Estimates only: a machine-learned model predicted what each named method would give, and no value below is a calculation or measurement. Some random noise has been added.

This section concerns the Pt (001)-on-LiNbO3 (11-20) interface carrying 13.5 Zr atoms per square nanometre (remark: not checked against measurements), whose work of separation in ML-predicted r2SCAN is 3.4 J m-2.
The ML-predicted r2SCAN result for the relaxed work of separation (cost per unit area of detaching the film, with the impurity on the more favourable face) of the interface between Pd (001) and baddeleyite-type ZrO2 (-111) containing 7.9e14 Cl atoms per square centimetre (remark: not checked against measurements) is 0.1 J m-2.
According to ML-predicted HSE06, the interstitial binding energy (relative to the existing neutral cluster and a distant neutral interstitial, positive if bound) for the W interstitial attached to a monovacancy with three Al substituted in its first shell in germanium (Ge) equals about 3.3 eV.
The ML-predicted HSE06 number for the incremental binding energy (separate cluster and interstitial minus the combined complex, all neutral) of the Mo_i defect added to a single Zn4V defect in diamond-cubic Ge (Fd-3m, #227) is 2.1 eV.
Entry for Ge replacing Al next to Hf at an interstitial site in zinc-blende aluminium arsenide (F$\bar{4}$3m, no. 216): ML-predicted HSE06 pair binding energy (positive = bound) for neutral pair from neutral constituents = 0.50 eV.
